# Output of a DFT surrogate for materials that may not exist (not calculations)

A neutral vacancy on the oxygen sublattice (VO) in tetragonal Mg30BaFeO32 (P4/mmm, no. 123) (O-rich) was studied in ML-r²SCAN+U, where its energy of formation equals 6.58 eV. rhombohedral ZnNiF6 (R-3, no. 148) was studied in ML-r²SCAN+U+rVV10 and HSE06, where its low-frequency dielectric constant equals 6.40.